Surrogate-model predictions for materials that may not exist (not calculations)

When Nb5Ir4Co (P4/mmm) is calculated with ML-DFT-r2SCAN, the plasma energy is 6.26 eV.

When orthorhombic Dy$_2$MgIr$_2$ (Immm, orthorhombic) is calculated with ML-DFT-r2SCAN, the plasma energy is 3.90 eV.

When tetragonal Hf$_2$Mg$_3$Cd$_3$Pd$_8$ (P4/mmm, tetragonal) is calculated with ML-DFT-r2SCAN, the plasma energy is 4.78 eV.

When Y10TiMn2V7 (P4/mmm) is calculated with ML-DFT-r2SCAN, the plasma energy is 1.97 eV.

We ran ML-DFT-r2SCAN on MgCo3Fe3P4 (P-6m2) and found that its plasma energy is 1.57 eV.

We ran ML-DFT-r2SCAN on tetragonal HfMnPd$_6$ (P4/mmm, tetragonal) and found that its plasma energy is 4.07 eV.

When orthorhombic Ti$_2$NbAl$_3$ (Cmmm, orthorhombic) is calculated with ML-DFT-r2SCAN, the plasma energy is 4.49 eV.

When Mn6Ag3Mo4S7 (Fmm2) is calculated with ML-r²SCAN+rVV10, the plasma energy is 1.33 eV.

When triclinic Co$_3$Bi$_3$WSe$_9$ (P1, triclinic) is calculated with ML-r²SCAN+rVV10, from the Fermi surface, the average unscreened plasma frequency is 0.66 eV.

When rhombohedral Hf$_8$Zr$_{12}$P$_5$S$_5$N$_{10}$ (R3m, rhombohedral) is calculated with ML-DFT-r2SCAN, the plasma energy is 2.96 eV.

We ran ML-DFT-r2SCAN on orthorhombic CsSe₄Ta₂ (#25) and found that its plasma energy is 1.95 eV.

When hexagonal Mg$_8$Ru$_2$Si (P6$_3$/mmc, hexagonal) is calculated with ML-DFT-r2SCAN, the plasma energy is 3.24 eV.

We ran ML-DFT-r2SCAN on monoclinic Ni$_3$PdGe (C2/m, monoclinic) and found that its plasma energy is 4.01 eV.

We ran ML-r²SCAN+rVV10 on PdSnSb4 (P2/m) and found that its plasma energy is 5.51 eV.

When orthorhombic Nd$_4$OTa$_3$ (Cmmm, orthorhombic) is calculated with ML-DFT-r2SCAN, the plasma energy is 3.00 eV.

When rhombohedral La$_2$Ti$_{15}$Zn$_2$ (R-3m, rhombohedral) is calculated with ML-DFT-r2SCAN, the plasma energy is 1.68 eV.

When monoclinic LaZr$_2$V$_9$ (C2, monoclinic) is calculated with ML-DFT-r2SCAN, the plasma energy is 1.65 eV.

We ran ML-DFT-r2SCAN on monoclinic Co$_5$Zn (C2/m, monoclinic) and found that its plasma energy is 6.42 eV.

We ran ML-DFT-r2SCAN on orthorhombic CuSn$_6$Ge$_6$S$_8$ (Pmc2$_1$, orthorhombic) and found that its plasma energy is 2.19 eV.

When orthorhombic Sr$_2$Hf$_5$Al$_5$ (Pmmm, orthorhombic) is calculated with ML-DFT-r2SCAN, the plasma energy is 2.86 eV.

We ran ML-DFT-r2SCAN on orthorhombic Mg$_2$AuGa$_3$ (Pmm2, orthorhombic) and found that its plasma energy is 7.28 eV.

When tetragonal Mg$_2$GaTe$_4$ (I-42m, tetragonal) is calculated with ML-r²SCAN+rVV10, the plasma energy is 2.33 eV.

We ran ML-DFT-r2SCAN on Ta4Nb3Mn (P4/mmm) and found that its plasma energy is 6.66 eV.

When monoclinic U$_4$GaAsTe$_2$ (P2/m, monoclinic) is calculated with ML-DFT-r2SCAN, the plasma energy is 1.62 eV.